Machine-learning estimates, not calculations

| Formula | Functional | Remark | Interfacial work of separation [J/m²] |
|---|---|---|---|
| Pm-3m NbRh3(110) on R-3m NaN3(11-20) | ML-r2SCAN+rVV10 | this method failed a lab check: work of separation | 0.91 |
| cubic RhSi (100)/cubic ScPdSb (110) | ML-r2SCAN+rVV10 | this method failed a lab check: work of separation | 2.23 |